Predictions of a model fitted to DFT for materials that may not exist (not calculations)

* interface of In0.5Al0.0625Ga0.4375As with InP, coherently strained to (001)-oriented GaAs: ML-HSE06+SOC (remark: this method failed a lab check) valence-band edge of In0.5Al0.0625Ga0.4375As above that of InP 0.44 eV
* interface of Al0.75Ga0.25As0.4375P0.5625 with GaAsP (P fraction 0.125), coherently strained to (001)-oriented AlP: ML-HSE06+SOC (remark: this method failed a lab check) valence-band edge of Al0.75Ga0.25As0.4375P0.5625 above that of GaAs0.875P0.125 -0.75 eV
* interface of AlGaSb (Al fraction 0.6875) with InAlSb (In fraction 0.125), coherently strained to (110)-oriented InAs: ML-HSE06+SOC (remark: this method failed a lab check) valence-band edge of Al0.6875Ga0.3125Sb above that of In0.125Al0.875Sb 0.03 eV
* GaAs0.75Sb0.25/AlAs on InP(001): ML-HSE06+SOC (remark: this method failed a lab check) valence-band edge of GaAs0.75Sb0.25 above that of AlAs 0.74 eV
* interface of Si with GeSn (Sn fraction 0.0625), coherently strained to (001)-oriented Zn0.625Cd0.375Se: ML-HSE06+SOC (remark: this method failed a lab check) valence-band edge of Si above that of Ge0.9375Sn0.0625 -0.56 eV
* interface of AlSb with Zn0.4375Mg0.5625S0.9375Te0.0625, coherently strained to (001)-oriented GaAs: ML-HSE06+SOC (remark: this method failed a lab check) valence-band edge of AlSb above that of Zn0.4375Mg0.5625S0.9375Te0.0625 2.32 eV
* GaP0.5Sb0.5/AlP on AlP0.9375Sb0.0625(001): ML-HSE06+SOC (remark: this method failed a lab check) valence-band edge of GaP0.5Sb0.5 above that of AlP 1.62 eV
* interface of Si with MgS, coherently strained to (001)-oriented Si0.5Ge0.5: ML-HSE06+SOC (remark: this method failed a lab check) valence-band edge of Si above that of MgS 2.21 eV